Predictions of a model fitted to DFT for real and hypothetical materials (not calculations).

Ga3Nb2 (space group Fdd2, no. 43), (010) surface; ML-r²SCAN; surface energy 1.74 J/m2
Pt5AlSn (space group P4/mmm), (201) surface; ML-r²SCAN; surface energy 1.62 J/m2
Ag2ZnSiTe3O (space group Cm), (001) surface; ML-r²SCAN; surface energy 0.25 J/m2
CdCoSr (space group Pnma, no. 62), (112) surface; ML-r²SCAN; surface energy 0.68 J/m2
Mo6Se8V (space group P1, no. 1), (021) surface; ML-r²SCAN; surface energy 0.40 J/m2
Cu4Ge4La3 (space group Immm, no. 71), (114) surface; ML-r²SCAN; surface energy 1.13 J/m2
YAl2Ge (space group I4/mmm), (110) surface; ML-GGA-PBEsol; surface energy 1.12 J/m2
Cl4CuSb (space group P4_122, no. 91), (110) surface; ML-r²SCAN; surface energy 0.08 J/m2